Surrogate-model predictions

Q: What does ML-predicted r²SCAN+rVV10 give for Pnma Pt2Ge3(100) on Pna21 ZnGeN2(100) (remark: this method failed a lab check: work of separation)?
A: The work of separation per unit area is 2.12 J m-2.

Q: What does ML-predicted r²SCAN+rVV10 give for P-3m1 TiTe2(0001) on F-43m BN(110) (remark: this method failed a lab check: work of separation)?
A: The work of separation per unit area is 0.29 J m-2.

Task: estimate the ML-predicted r²SCAN+rVV10 result for Ta (110) on top of rock salt-type VN (001) (remark: this method has passed no lab check, and failed one on pairs that react).
Answer: interface separation energy 3.28 J m-2

Q: What does ML-predicted r²SCAN+rVV10 give for Li (110) on top of HfO<sub>2</sub> (−111) (baddeleyite type) (remark: this method failed a lab check: a work of adhesion's change between two substrates)?
A: The interface separation energy is 1.27 J m-2.

Task: estimate the ML-predicted r²SCAN+rVV10 result for Nb<sub>6</sub>C<sub>5</sub> (11-1) covered by TiRu (100).
Answer: work of separation per unit area 4.39 J m-2

Q: What does ML-predicted r²SCAN+rVV10 give for NbPd<sub>3</sub> (101) covered by Os (0001)?
A: The work of separation per unit area is 5.33 J m-2.

Task: estimate the ML-predicted r²SCAN+rVV10 result for orthorhombic CsPbBr<sub>3</sub> (010) covered by TiAl<sub>3</sub> (112) (remark: this method failed a lab check: work of separation).
Answer: work of separation per unit area 0.79 J m-2

Task: estimate the ML-predicted r²SCAN+rVV10 result for Os (0001) on top of lithiophosphate-type Li<sub>3</sub>PO<sub>4</sub> (010) (remark: this method failed a lab check: a work of adhesion's change between two substrates).
Answer: interface separation energy 0.81 J m-2